Calculated results with some random noise added

Substitutional Ti on the Al sublattice beside Ga on the Al site in wurtzite AlN (P63mc) was studied in approximate HSE06, where its E(+1/0) − E_VBM equals 3.35 eV.

Ca on Al's site next to interstitial H in α-Al2O3 was studied in approximate HSE06, where its binding energy (positive if they attract) (Ca_Al(+1) + H_i(+1) → Ca_Al–H_i(+2)) equals 0.25 eV.

C_int in charge state +4 in ZrO2 (monoclinic) was studied in approximate HSE06, where its activation energy for migration (along [0 0 1]) equals 0.98 eV.

Within approximate HSE06, the nearest-neighbour pair of the La-on-Zr substitution and one H atom in an interstitial position in Hf0.5Zr0.5O2 in hafnia's polar orthorhombic form, with Hf and Zr in alternate (001) planes (remark: the host may rearrange around La_Zr–H_i(+2)) is found to have a E_C − ε(+2/+1) of 4.99 eV.

Within approximate HSE06, Mg on the Hf site in monoclinic HfO2 is found to have a location of ε(0/-2) above the valence band edge of 1.08 eV.

Within approximate HSE06, a copper atom occupying a zinc site beside aluminum on the zinc site in wurtzite ZnO is found to have a position of the +1/0 level above the VBM of 1.89 eV.

A nearest-neighbor pair of a Li atom at an interstitial site and In in place of one Ga atom in zinc-blende GaAs (F-43m) was studied in approximate HSE06, where its neutral binding energy equals 0.25 eV.

Nitrogen migration by the interstitial mechanism in Cu2O (Pn-3m) (cuprite, charge +1, unpaired electrons: 2) was studied in approximate r2SCAN, where its long-range migration barrier (in all three dimensions) equals 0.69 eV.

Within approximate HSE06, P interstitial in the -1 charge state in HfSiO4 (zircon-type) is found to have a migration barrier (along [0 0 1]) of 1.24 eV.

Within approximate HSE06, one Sc atom in place of a host Si atom and one N atom in place of a host C atom side by side in 4H-SiC is found to have a binding energy (positive if they attract) (N_C(+1) + Sc_Si(-1) → N_C–Sc_Si(0)) of 0.89 eV.

Within approximate HSE06, a single In vacancy immediately neighbouring Si occupying one Ga site in InGaZnO4 (P2/m) (an ordered alloy) (remark: Si_Ga–v_In can rearrange into a lower defect) is found to have an energy of the -1/-2 transition below the conduction band bottom of 1.71 eV.

Within approximate HSE06, Hf interstitial, q = +4 in rhombohedral LiTaO3 is found to have a diffusion barrier (within the (0 0 1) plane) of 4.76 eV.

Sc substituting for Ti next to Sc in place of one Ti atom in tetragonal SrTiO3 was studied in approximate HSE06 (remark: sensitive to the host's soft mode; the perfect host can distort, which the reference lacks), where its binding energy when E_F lies at the conduction band's bottom equals -0.15 eV.

The 1NN complex of a vacant In site with substitutional Zn on the In site in cubic InP (F-43m) was studied in approximate HSE06 (remark: Zn_In–v_In(0) can rearrange into a lower defect; the host may rearrange around Zn_In–v_In(0); Zn_In–v_In can rearrange into a lower defect; v_In(0) can rearrange into a lower defect; the host may rearrange around v_In(0); v_In can rearrange into a lower defect), where its binding energy (positive if they attract) (between neutral defects) equals 2.32 eV.

Within approximate r2SCAN, H in interstitial configuration in Ir (Fm-3m) (fcc) is found to have a migration barrier (in all three dimensions) of 0.18 eV.

Within approximate HSE06, a H_i interstitial in cubic BN is found to have a 0/-1 thermodynamic level (from VBM) of 4.07 eV.